Approximate values: calculated results with some random noise added.

Q: What is the approximate r2SCAN+rVV10 interfacial work of separation for Fddd Sc2Te3(001) on I4mm Pb2ZrTiO6(100) [perovskite (110)]? A: about 1.49 J/m2.
Using approximate DFT-HSE06, we find that the highest saddle-point energy for solute jumps for migration of the F_O–v_O pair in α-quartz GeO2 (P3_121, No. 152, triply positive) (remark: The guest and the vacancy have formal charges of one sign, so they may repel, and be kept together only by the definition; In r2SCAN a form with the empty site further from the guest, or the host further rearranged, lies up to 0.2 eV below the lowest compact form) is about 2.03 eV.
With exchange and correlation described by approximate DFT-HSE06, the (2−/4−) charge transition level above the VBM for Mg on Si's site next to interstitial O in β-Si3N4 (P63/m) (remark: the host may rearrange around Mg_Si–O_i(-4); Mg_Si–O_i(-4) may not be converged; Mg_Si–O_i can rearrange into a lower defect) is 3.33 eV.
With exchange and correlation described by approximate DFT-r2SCAN, the interfacial segregation energy (Si bulk reference) for substitutional Al on the Si site at the GaP/Si(001) interface (at a coverage of 1.69 × 10¹⁴ atoms cm⁻²) is -1.11 eV.
Evaluating the interfacial segregation energy (Si bulk reference) for N in place of Ge or Si at the interface of Si0.5Ge0.5 on Si(110) (1.19×10¹⁴ per cm²) (remark: another sort of site lies lower; the alloy is an ordered stand-in) with approximate DFT-r2SCAN gives -0.12 eV.
Question: For Ca_i diffusion in rutile GeO2 (P4_2/mnm, No. 136, doubly positive), what is the Em (3D, upper bound) in approximate DFT-r2SCAN? Answer: about 1.2 eV.
Going by approximate DFT-r2SCAN, the E_seg at the most stable site for As in hcp Co at 650 K should be about -0.21 eV.
For reference, the approximate DFT-r2SCAN E_mig for 3D diffusion for W migration by the interstitial mechanism in BN (F-43m, zinc-blende, charge +2) is 1.88 eV.
Applied to Be_Ge or Be_Si at the interface between Si and the Si0.75Ge0.25(001) substrate (at a coverage of 1.66 × 10¹⁴ atoms cm⁻²) (remark: the alloy is an ordered stand-in), approximate DFT-r2SCAN gives the E(Si site, 6th atomic layer of Si0.75Ge0.25) − E(main interface site) as -0.02 eV.
